Estimates from a network trained on simulations for possibly hypothetical materials

With ML-r2SCAN, we obtain for Mo2Co3Si (space group P63/mmc) a permittivity at 633 nm (ε1) of 2.2.

With ML-r2SCAN+U, we obtain for Na2Sc3Fe5Os6O22 (space group I4/mcm) a lead of parallel spins over the best other order of -90 meV per magnetic atom.